Surrogate-model predictions

P63/mmc Ti2GaC(0001) on I4/mcm Mo2B(211) was studied in ML-estimated r2SCAN+rVV10, where its work of separation equals 5.17 J/m².

Pt3Sn(111) on ThO2(111) (fluorite structure) was studied in ML-estimated r2SCAN+rVV10 (remark: this method failed a lab check: a work of adhesion's change between two substrates), where its work of separation equals 1.02 J/m².

the monoclinic YTaO₄(001)/pyroxene-type BiGaO₃(001) interface was studied in ML-estimated r2SCAN+rVV10, where its work of separation equals 1.41 J/m².

Pnma HfSi(001) on Pm-3m HoTl(110) was studied in ML-estimated r2SCAN+rVV10, where its work of separation equals 2.25 J/m².

Cd(0001)/MoO₂(1̄01) was studied in ML-estimated r2SCAN+rVV10 (remark: this method has passed no lab check, and failed one on pairs that react), where its work of separation equals 0.63 J/m².

P4132 Mo3Al2C(110) on Pm-3m ThTe(110) was studied in ML-estimated r2SCAN+rVV10, where its work of separation equals 2.5 J/m².

Within ML-estimated r2SCAN+rVV10, P-3m1 Ti2O(01-11) on Cmce KO(111) (remark: this method failed a lab check: work of separation) is found to have a work of separation of 0.35 J/m².

the hexagonal Ti(0001)/orthorhombic In₄Te₃(010) interface was studied in ML-estimated r2SCAN+rVV10 (remark: this method failed a lab check: work of separation), where its work of separation equals 1.76 J/m².

Within ML-estimated r2SCAN+rVV10, the tetragonal InGaSb₂(001) [zincblende (100)]/orthorhombic RuAs₂(101) interface is found to have a work of separation of 1.64 J/m².

Within ML-estimated r2SCAN+rVV10, the monoclinic Ni₃Sn₄(201̄)/TaN(101̄1) (P6̄m2) interface is found to have a work of separation of 3.5 J/m².

P63/mmc Cd(0001) on R-3c InF3(01-12) was studied in ML-estimated r2SCAN+rVV10 (remark: this method failed a lab check: work of separation), where its work of separation equals 0.57 J/m².

Within ML-estimated r2SCAN+rVV10, Be(0001) on N-ended Ti3AlN(001) (antiperovskite structure) (remark: this method has passed no lab check, and failed one on pairs that react) is found to have a work of separation of 2.81 J/m².

the cubic Ge(111)/orthorhombic Ca₃GeO(110) interface was studied in ML-estimated r2SCAN+rVV10, where its work of separation equals 1.96 J/m².

the tetragonal BaWO₄(001)/rhombohedral NaErS₂(101̄4) interface was studied in ML-estimated r2SCAN+rVV10, where its work of separation equals 0.77 J/m².

the MoSi2-type TaNi₂(112)/hexagonal HfB₂(101̄1) interface was studied in ML-estimated r2SCAN+rVV10, where its work of separation equals 4.67 J/m².

Within ML-estimated r2SCAN+rVV10, the cubic LuMg(110)/D03 LaMg₃(111) interface is found to have a work of separation of 1.82 J/m².

Within ML-estimated r2SCAN+rVV10, the fcc Cu(111)/fcc Al(110) interface is found to have a work of separation of 2.67 J/m².

the orthorhombic Pt₃Ge₂(100)/cubic TiW(111) [bcc (111)] interface was studied in ML-estimated r2SCAN+rVV10, where its work of separation equals 5.36 J/m².

Within ML-estimated r2SCAN+rVV10, Fm-3m Cu(111) on R-3m RbLuSe2(10-14) (remark: this method failed a lab check: work of separation) is found to have a work of separation of 0.87 J/m².

P-3m1 Sc2C(01-11) on I4/mmm TiGa3(112) was studied in ML-estimated r2SCAN+rVV10, where its work of separation equals 2.25 J/m².

Within ML-estimated r2SCAN+rVV10, the rhombohedral RbLuO₂(101̄4)/rhombohedral GeTe(112̄0) interface is found to have a work of separation of 0.45 J/m².

Within ML-estimated r2SCAN+rVV10, the monoclinic TaSb₂(201̄)/D03 LaMg₃(110) interface is found to have a work of separation of 1.9 J/m².

the cubic FeNi₃(111)/cubic CoSi(110) interface was studied in ML-estimated r2SCAN+rVV10, where its work of separation equals 3.76 J/m².

the C15 ZrW₂(110)/cubic LiBr(110) interface was studied in ML-estimated r2SCAN+rVV10 (remark: this method failed a lab check: work of separation), where its work of separation equals 1.04 J/m².

the orthorhombic IrSi(011)/hexagonal NdGa₂(0001) interface was studied in ML-estimated r2SCAN+rVV10, where its work of separation equals 3.14 J/m².

Within ML-estimated r2SCAN+rVV10, the kagome CoSn(202̄1)/monoclinic Pd₇Se₂(100) interface is found to have a work of separation of 2.69 J/m².

Within ML-estimated r2SCAN+rVV10, the cubic SrHg(111)/cubic LaCd(111) interface is found to have a work of separation of 1.99 J/m².

Within ML-estimated r2SCAN+rVV10, the cubic TmAu(110)/hexagonal NiAs(101̄0) interface is found to have a work of separation of 2.62 J/m².

the orthorhombic FeB(001)/cubic TiN(100) interface was studied in ML-estimated r2SCAN+rVV10, where its work of separation equals 2.48 J/m².

Fd-3m LaNi2(110) on Pm-3m Sr3BiN(110) was studied in ML-estimated r2SCAN+rVV10 (remark: this method failed a lab check: work of separation), where its work of separation equals 1.64 J/m².

P63/mmc Zn(0001) on Pm-3n Nb3Te(110) was studied in ML-estimated r2SCAN+rVV10, where its work of separation equals 3.67 J/m².

the hexagonal Be(0001)/cubic ScPd₃(100) interface was studied in ML-estimated r2SCAN+rVV10, where its work of separation equals 3.89 J/m².